# Learned estimates of DFT results for possibly hypothetical materials (not first-principles results)

Q: What does ML-DFT (r2SCAN) give for Dy₃WO₉Sc [P6₃] (remark: without LO-TO splitting)?
A: The highest Γ-point phonon frequency is 862 cm⁻¹.

Task: estimate the ML-r2SCAN with HSE06 band edges result for nitrogen replacing oxygen (N_{O}) in calcium metavanadate (CaV₂O₆) [C2/m] (remark: further charges may be stable).
Answer: (-/0) charge transition level above the VBM 2.32 eV

Q: What does ML-DFT (r2SCAN) give for ZnMo₂Fe₃Hf₂ [P4/mmm]?
A: The shear modulus of elasticity is 65 GPa.

Task: estimate the ML-r2SCAN+rVV10 with HSE06 band edges result for orthorhombic Si₂N₂O(010) covered by bcc Nb(100), fit 2 (remark: this method failed a lab check).
Answer: electron injection barrier 3.45 eV

Q: What does ML-DFT (r2SCAN) give for the (101) surface of Fr10K5C3Br8Cl4 [P-1]?
A: The IP is 3.67 eV.

Q: What does ML-DD-RSH-CAM give for Ge on Zn's site in Zn2Si3Ge2As8 [Cc] (remark: further charges may be stable)?
A: The (0/+) charge transition level above the VBM is 0.96 eV.

Q: What does ML-r2SCAN+rVV10 give for B₂₇-TiB(001) on a cubic Li₂S(111) substrate (remark: this method failed a lab check)?
A: The work of separation W_sep is 1.08 J m⁻².

Q: What does ML-HSE06 + spin-orbit coupling give for InₓGa₁₋ₓAs (x = 0.5)/GaAs, strained to GaAs (001) (remark: this method failed a lab check)?
A: The conduction band step from the first layer to the second layer is 0.35 eV.

Task: estimate the ML-DFT (r2SCAN) result for the (001) surface of Y4Ge2C [I4/mmm].
Answer: γ_surf 0.84 J m⁻²

Task: estimate the ML-r2SCAN+rVV10 result for AlLa₃Ge₃Sb₆O₂₇ [R3̄] (remark: without LO-TO splitting).
Answer: highest Γ-point phonon frequency 809 cm⁻¹

Q: What does ML-HSE06 + spin-orbit coupling give for InAs₁₋ₓPₓ (x = 0.9375)/In₀.₀₆₂₅Al₀.₉₃₇₅As₀.₆₂₅P₀.₃₇₅, strained to GaAs (001) (remark: this method failed a lab check)?
A: The valence band step from the second layer to the first layer is 0.38 eV.

Q: What does ML-r2SCAN+rVV10 give for Cu(001) on TiO2(001) (anatase structure) (remark: this method failed a lab check)?
A: The work of separation W_sep is 1.20 J m⁻².

Task: estimate the ML-DFT (r2SCAN) result for PtTe2 on ZnTe(001).
Answer: interfacial energy 0.71 J m⁻²

Q: What does ML-DFT (r2SCAN) give for CaGe2RhSi2 [Imma]?
A: The plasma frequency ω_p is 3.68 eV.

Task: estimate the ML-r2SCAN+U+rVV10 result for Mn3SeO8 [C2/m].
Answer: effective mass of holes 2.97 m0

Task: estimate the ML-r2SCAN+rVV10 result for amorphous Ge15S40Se45 (remark: a learned potential made the glass).
Answer: mass density ρ_m 3.34 g/cm^3

Task: estimate the ML-r2SCAN+rVV10 with HSE06 band edges result for a rhombohedral MgAl₂Se₄(0001)/tetragonal BiOF(001) heterostructure.
Answer: valence band step from the substrate to the film 2.09 eV

Task: estimate the ML-hybrid DFT (HSE06) result for La4O5F3 [P-1].
Answer: estimated band gap E_g 4.51 eV

Q: What does ML-r2SCAN+rVV10 with HSE06 band edges give for trigonal SiO₂(101̄0) covered by hexagonal ScB₂(101̄1) (remark: this method failed a lab check)?
A: The electron injection barrier is 3.07 eV.

Task: estimate the ML-r2SCAN+rVV10 result for the (010) surface of CsSn8MoSe19 [Immm].
Answer: electron work function 5.08 eV

Q: What does ML-hybrid DFT (HSE06) give for the (001) surface of PbAl2S4 [Pnma] (from the bulk band edges)?
A: The IP is 6.53 eV.

Q: What does ML-r2SCAN+rVV10 with HSE06 band edges give for a trigonal CaMg₂As₂(101̄1)/tetragonal Li₂CN₂(101) heterostructure?
A: The valence band step from the substrate to the film is 2.32 eV.

Task: estimate the ML-r2SCAN+rVV10 result for the (110) surface of VRb₃Se₄ [Pnma].
Answer: γ_surf 0.30 J m⁻²

Q: What does ML-DFT (r2SCAN) give for Pd₅SmSi [Cmcm]?
A: The plasma frequency ω_p is 3.87 eV.